Machine-learning estimates, not calculations

| Compound | Symmetry | System | Method | Migration barrier [eV] |
|---|---|---|---|---|
| GeO2 | P3121, #152 | S_i diffusion, α-quartz, charge state -2 | surrogate r2SCAN | 0.48 |
| ZrSiO4 | I41/amd, #141 | I_i diffusion, zircon-type, charge state -1 | estimated r2SCAN | 0.26 |
| LaAlO3 | R-3c, #167 | Zr_i diffusion, rhombohedral, charge state +4 | ML-predicted r2SCAN | 2.31 |
| SiC | P63mc | Lu migration by the vacancy mechanism, 4H, on C's site, paired with a vacancy of C, charge -1 | ML-r2SCAN | 4.96 |
| HfSiO4 | I41/amd, #141 | Nb_i diffusion, zircon-type, charge state +3 | estimated HSE06 | 0.68 |
| Y3Al5O12 | Ia-3d, #230 | interstitial vanadium diffusion, garnet, charge state +3 | ML-HSE06 | 1.16 |
| ordered In0.5Ga0.5As | P-4m2, #115 | Si_i diffusion, ordered zinc-blende, charge state 0 | ML-r2SCAN | 0.6 |
| Nb | Im-3m, #229 | diffusion of Nb-site N via Nb vacancies, bcc | ML-estimated r2SCAN | 1.35 |
| AlN | P63mc, #186 | diffusion of Al-site Hf via Al vacancies, wurtzite, charge state -2 | ML-predicted HSE06 | 2.71 |
| TiN | Fm-3m, #225 | diffusion of N-site Cu via N vacancies, rock-salt | ML-r2SCAN | 3.47 |
| La2O3 | P-3m1, #164 | Lu_i diffusion, hexagonal, charge state +3 | estimated HSE06 | 1.48 |
| ZnS | F-43m, #216 | diffusion of Zn-site Ge via Zn vacancies, zinc-blende, charge state -2 | estimated HSE06 | 1.67 |
| ZrO2 | P21/c, #14 | Zn_i diffusion, monoclinic, charge state 0 | ML-estimated r2SCAN | 2.1 |
| HfO2 | P21/c, #14 | Fe_i diffusion, monoclinic, charge state 0 | estimated r2SCAN | 2.33 |
| MgO | Fm-3m, #225 | diffusion of O-site Te via O vacancies, rock-salt, charge state 0 | ML-predicted r2SCAN | 4.94 |
| Cu2O | Pn-3m, #224 | Br_i diffusion, cuprite, charge state +3 | estimated HSE06 | 1.15 |
| ZnTe | F-43m, #216 | Ga_i diffusion, zinc-blende, charge state +3 | ML-estimated r2SCAN | 1.06 |
| InGaZnO4 | P2/m, #10 | Co_i diffusion, ordered crystalline, charge state +3 | ML-predicted r2SCAN | 1.16 |
| CaF2 | Fm-3m, #225 | Y_i diffusion, fluorite-type, charge state +3 | estimated HSE06 | 2.92 |
| SnO2 | P42/mnm, #136 | Mo_i diffusion, rutile, charge state +6 | ML-r2SCAN | 1.31 |
| ZnO | P63mc, #186 | In_i diffusion, wurtzite, charge state +3 | estimated r2SCAN | 1.1 |
| Y2O3 | Ia-3, #206 | Ar_i diffusion, bixbyite, charge state 0 | ML-predicted r2SCAN | 1.26 |
| SrTiO3 | I4/mcm | N migration by the interstitial mechanism, tetragonal, charge +5 | ML-r2SCAN | 1.52 |
| Al2O3 | R-3c, #167 | He_i diffusion, corundum, charge state +2 | estimated r2SCAN | 2.9 |
| BAs | F-43m, #216 | Mo_i diffusion, zinc-blende, charge state +2 | ML-estimated r2SCAN | 2.02 |
| BN | F-43m, #216 | Cr_i diffusion, zinc-blende, charge state +3 | estimated r2SCAN | 2.58 |
| CdTe | F-43m, #216 | Ta_i diffusion, zinc-blende, charge state +5 | ML-HSE06 | 1.8 |
| AlAs | F-43m, #216 | P_i diffusion, zinc-blende, charge state +3 | ML-estimated r2SCAN | 1.48 |
| GaAs | F-43m | Br migration by the vacancy mechanism, zinc-blende, on As's site, paired with a vacancy of As, charge -2 | ML-estimated HSE06 | 2.79 |
| ZnSe | F-43m, #216 | diffusion of Se-site S via Se vacancies, zinc-blende, charge state -2 | ML-predicted r2SCAN | 2.51 |
| WS2 | P63/mmc, #194 | Pd_i diffusion, bulk 2H, charge state +2 | ML-predicted HSE06 | 1.04 |
| Si2N2O | Cmc21, #36 | Fe_i diffusion, orthorhombic, charge state +3 | estimated r2SCAN | 0.72 |